Machine-learning estimates, not calculations

According to surrogate r2SCAN meta-GGA, migration of the Nb(Si)–V(Si) pair in 3C-SiC (+2 charge state) has a migration barrier of 6.08 eV.